Estimates for ideal, clean interfaces

According to ML-estimated r²SCAN+rVV10, P4/mmm SrNb4O6(001) on Cmcm VB(010) has a work of separation of 4.3 J m⁻².